Output of a DFT surrogate for real and hypothetical materials

When the TaC–AlGaAs2(110) interface is calculated with ML-r2SCAN, the interface energy is 1.28 J/m².
We ran ML-HSE06 + spin-orbit coupling on the interface of Ge0.9375Si0.0625 with Ge0.25Si0.75, (110) orientation, at the in-plane lattice constant of Ge (remark: this method failed a lab check) and found that its hole barrier from the first layer into the second is 0.40 eV.